Machine-learning estimates, not calculations

## 4H-SiC, single N atom replacing C next to a single Cl atom replacing Si
ML-predicted HSE06 results
remark: shallow levels aren't counted
transition level below conduction band (+1/0): 1.3 eV

## monoclinic HfO2 in P21/c, substitutional C on the Hf site immediately neighbouring a single Be atom replacing Hf
estimated HSE06 results
remark: shallow levels aren't counted
CBM-referenced depth of ε(-2/-4): 1.12 eV

## monoclinic ZrO2, Co(i) in the +3 charge state
surrogate r2SCAN results
rate-limiting migration barrier: 3.19 eV

## wurtzite GaN, W substituting for Ga adjacent to a single F atom replacing N
ML-HSE06 results
remark: shallow levels aren't counted
ε(+2/+1) above the valence band maximum: 1.97 eV